{"compound": "amorphous Si53As21Ga16Ge10", "method": "an ML model of a learned potential", "mass density ρm [g cm⁻³]": 4.14}
{"compound": "H19C13SNO3", "space_group": "P-1", "method": "ML-r²SCAN+rVV10", "formation energy from the elements [eV atom⁻¹]": -0.21}
{"compound": "Na2TeO4", "space_group": "P-4", "method": "ML-r²SCAN+rVV10, averaged at 300 K", "avg. mh* [m₀]": 15.6}
{"compound": "As2Ca3O8", "space_group": "P2_1/c", "method": "ML-DD-RSH-CAM with spin-orbit coupling", "predicted energy band gap [eV]": 8.22}